Calculated results with some random noise added

ferroelectric orthorhombic HfO2, O interstitial adjacent to the O interstitial by approximate HSE06 → ε(0/-2) − E_V 1.79 eV